ML estimates for possibly hypothetical materials:

crystal	symmetry	theory	electron band mass [m_e]
RbMgBr2Cl	R-3m, rhombohedral	ML-r2SCAN+U+rVV10	0.3
PbTiWO6 (lead titanium tungsten oxide)	P-31c, trigonal	ML-r2SCAN meta-GGA	1.5